Estimates, from a fitted model

For each compound: ML-estimated elastic constant C44 [GPa]; ML-estimated heat of formation [eV/atom]; ML-estimated bulk modulus [GPa]; ML-estimated melting point [kelvins]; ML-estimated Young's modulus E [GPa]
HfNb is 23.3, -0.07, 127, 2139, 74
TbCo2CO2 is 52, -1.53, 159, 1597, 181
Sc0.5Ba0.5 is 13.3, 0.01, 18.7, 1134, 26.2
Fe0.29Ni0.71 is 119, -0.09, 181, 1657, 213
KSr0.8Zn0.2F3 is 18.4, -3.54, 46.0, 1223, 57
Nb0.95W0.05 is 23.3, -0.02, 180, 2589, 94
Cu2SiO4 is 49.3, -1.79, 96, 1477, 143
Zr4YbSb9Cu2 is 37.3, -0.66, 88, 1494, 108